Estimates for ideal, clean interfaces

LaS (100) on a LiH (100) substrate
functional: ML-r2SCAN+rVV10
remark: this method failed a lab check: work of separation
work of interfacial separation: 0.34 J/m²

Cu2S (101) on an InS (100) substrate
functional: ML-r2SCAN+rVV10
work of interfacial separation: 0.79 J/m²